Machine-learning estimates, not calculations

ML-estimated r²SCAN+rVV10 gives Sn (100) (I41/amd) deposited on InGaSb2 (100) (P-4m2) [zincblende (110)] (remark: this method failed a lab check: work of separation) a work of separation of 0.78 J/m².
ML-estimated r²SCAN+rVV10 gives Be (10-11) (P63/mmc) deposited on Zr5Al3C (10-10) (P63/mcm) a work of separation of 3.07 J/m².
ML-estimated r²SCAN+rVV10 predicts that TiW (110) (Fd-3m) [bcc (110)] deposited on GaP (110) (F-43m) (remark: this method failed a lab check: work of separation) has a work of separation of 2.84 J/m².
ML-estimated r²SCAN+rVV10 gives Ca2AsI (0001) (R-3m) deposited on Li2PdO2 (001) (Immm) a work of separation of 0.19 J/m².
ML-estimated r²SCAN+rVV10 predicts that CdP2 (010) (Pna21) deposited on In4Sn3O12 (001) (P-1) has a work of separation of 0.94 J/m².
ML-estimated r²SCAN+rVV10 predicts that P-6m2 ZrTe(10-11) on Fd-3m Fe3O4(110) has a work of separation of 2.2 J/m².
ML-estimated r²SCAN+rVV10 predicts that LaB6 (111) covered by Re (0001) (remark: this method has passed no lab check, and failed one on pairs that react) has a work of separation of 3.1 J/m².
ML-estimated r²SCAN+rVV10 predicts that TaAs (001) (I41md) deposited on Ni3B (001) (Pnma) has a work of separation of 5.22 J/m².